According to ML-r2SCAN, Ca1 In2 O6 Ru1 (R3, rhombohedral) has a mh* (ab plane) of 6.2 m0.